Approximate values: calculated results with some random noise added.

Applied to the Ir Σ27(115) GB with P segregated to interstitial position 1, approximate DFT-r2SCAN gives the segregation energy per defect as about -2.67 eV.
The approximate DFT-HSE06 functional places the dopant energy in bulk Al0.5Ga0.5As relative to bulk GaAs for Be incorporated on Al or Ga sites at the Al0.5Ga0.5As/GaAs(001) heterojunction interface (1.56 × 10¹⁴ atoms per square centimeter) at 0.06 eV.
Approximate DFT-HSE06 | the copper-carbon pair (Cu_{i}–C_{Si}) in alpha-quartz silicon dioxide (P3221) (remark: C_Si–Cu_i can rearrange into a lower defect) | (+2/+1) thermodynamic transition level below the conduction band edge | 6.23 eV
Approximate PBE0 puts the association energy for S_{O} (q = +6) + Sc_{Hf} (q = -1) ⇌ (S_{O}-Sc_{Hf}) (q = +5) (positive if bound) for the scandium-sulfur pair (Sc_{Hf}–S_{O}) in baddeleyite-type hafnia (remark: S_O–Sc_Hf(+5) may not be converged; the host may rearrange around S_O(+6); S_O(+6) may not be converged; a level of S_O–Sc_Hf may be missing) at about 2.41 eV.
Here the association energy for H_{i} (q = +1) + O_{i} (q = -2) ⇌ (H_{i}-O_{i}) (q = -1) (positive if bound) for the oxygen-hydrogen pair (O_{i}–H_{i}) in quartz (silicon dioxide) (P3221) is given by approximate DFT-HSE06 as 4.3 eV.
The approximate DFT-HSE06 functional places the association energy for neutral defects (positive if bound) for the magnesium-carbon pair (Mg_{Si}–C_{O}) in low quartz (silicon dioxide) (remark: the host may rearrange around Mg_Si(0)) at about 4.96 eV.
Estimated (0/-1) thermodynamic transition level below the conduction band edge for a silicon–germanium divacancy (V_{Si}–V_{Ge}) in zinc-blende Si0.5Ge0.5 (ordered mixed crystal) (remark: v_Ge–v_Si(0) can rearrange into a lower defect; v_Ge–v_Si can rearrange into a lower defect) (approximate DFT-HSE06): about 1.24 eV.
As for tellurium(10-10) deposited on cesium auride (100), the VBM of the film relative to the substrate with approximate r2SCAN+rVV10 with HSE06 band edges comes out at 0.63 eV.
Approximate DFT-r2SCAN interface segregation energy with respect to a bulk-like site in GaN for B incorporated on Al or Ga sites at the Al0.25Ga0.75N/GaN(0001) heterojunction interface (2.85 × 10¹⁴ atoms per square centimeter): -0.1 eV.
At the approximate DFT-HSE06 level, the (-1/-2) thermodynamic transition level below the conduction band edge for the nitrogen-magnesium pair (N_{O}–Mg_{In}) in bixbyite indium(III) oxide (Ia-3) (remark: at or just beyond a band edge in HSE06) is -0.1 eV.
For phosphorene/bismuth oxybromide bilayer, we find the approximate r2SCAN+rVV10 with HSE06 band edges CBM of the top layer relative to the bottom layer to be 0.9 eV.
For the hydrogen-silicon pair (H_{i}–Si_{Y}) in C-type yttria, we find the approximate DFT-r2SCAN metastable (+2/+1) thermodynamic transition level above the valence band edge to be 3.73 eV.
[approximate DFT-r2SCAN] The lowest obtained energy ΔE_min at 4.56 Å defect spacing and charge 0, measured from the closest-pair configuration for the yttrium-tantalum pair (Y_{Zr}–Ta_{Zr}) in baddeleyite (zirconium dioxide) is about 0.02 eV.
Estimated n-SBH for hafnium(10-10) on top of selenium(10-10) (remark: this method failed a lab check: a barrier's change between two metals on one substrate) (approximate r2SCAN+rVV10 with HSE06 band edges): 1.2 eV.
The short answer is that the approximate r2SCAN+rVV10 with HSE06 band edges VBM of the film relative to the substrate for argon(100) deposited on K2MgH4(001) is -6.52 eV.
For interstitial Na at the Si/Si0.75Ge0.25(001) interface (0.83 × 10¹⁴ atoms per square centimeter) (remark: the alloy is an ordered stand-in), the approximate DFT-r2SCAN E_seg (from bulk Si) is -0.14 eV.
The short answer is that the approximate r2SCAN (VASP, relaxed, cutoff ev: 500, datasets: semicore, spin orbit: False) change in electron barrier height (ΔΦ_B,n) for Sb_Si at the a-Co0.50Si0.50/Si contact (sample 2, plane 2, site 4, neighbours: 1 Co, 4 Si) is -0.4 eV.
For Zn in place of Ge or Si at the interface of Ge on Si0.25Ge0.75(001) (1.59×10¹⁴ per cm²) (remark: the alloy is an ordered stand-in), approximate DFT-r2SCAN gives the E_seg (from bulk Ge) as 0.05 eV.
